These calculated values have been blurred a little, so none is exact.

The table lists the approximate r2SCAN+rVV10 with HSE06 band edges valence band offset (InSb relative to MoO3) for InSb(110) on MoO3(100) as about 2.6 eV.
According to approximate r²SCAN, the impurity energy at the interface relative to the Si interior for As in place of Ge or Si at the interface of Si0.5Ge0.5 on Si(111) (1.95×10¹⁴ per cm²) (remark: the alloy is an ordered stand-in) equals -0.02 eV.
For the Ca(Al)–Mg(Al) center in alpha-alumina (R-3c), the acceptor ionization energy (0/-1) expected from approximate PBE0 is about 1.4 eV.
Our approximate r²SCAN estimate of the upper-bound estimate of the three-dimensional migration energy barrier for interstitial chlorine (Cl(i)) diffusion in zircon-type ZrSiO4 (q=+1) is 1.01 eV.
When AlAs0.5625P0.4375/In0.0625Al0.5625Ga0.375As0.75P0.25 on GaP0.9375Sb0.0625(001) is treated with approximate HSE06+SOC, the valence band offset (AlAs0.5625P0.4375 relative to In0.0625Al0.5625Ga0.375As0.75P0.25) is about -0.29 eV.
At the approximate r2SCAN+rVV10 with HSE06 band edges level, the hole injection barrier for the NiAs(10-10)/CaMnO3(100) interface (remark: this method failed a lab check: a barrier's change between two metals on one substrate) is 2.3 eV.
What does approximate PBE0 give for the (+1/0) CTL above the VBM of the Ta(Hf)–Y(Hf) center in monoclinic hafnium oxide (P21/c)? about 1.11 eV.
The approximate r2SCAN+rVV10 unrelaxed W_sep for monolayer WSi2N4 on NiAl(110) is about 0.6 J/m^2.
We report the approximate r²SCAN lowest calculated energy vs. the NN pair (charge +1, separation 4.51 Å) for the Al(Ga)–Si(Ga) center in InGaZnO4 (IGZO) (P2/m, ordered mixed crystal) as about 0.2 eV.
Approximate r2SCAN+rVV10 with HSE06 band edges predicts the conduction band offset (GeO2 relative to CdAs2) for trigonal GeO2(10-10) on CdAs2(110) to be about 1.5 eV.
The entry for Zr migration by the vacancy mechanism in Rh (Fm-3m, fcc, on Rh's site, paired with a vacancy of Rh) records the approximate r²SCAN vacancy formation energy (Evf) as 2.13 eV.
Evaluating the change in band lineup (AlAs minus GaAs) for the AlAs/GaAs(001) heterojunction with an interfacial Bi_As defect (0.78 x 10^14 cm^-2) with approximate r²SCAN gives 0.00 eV.
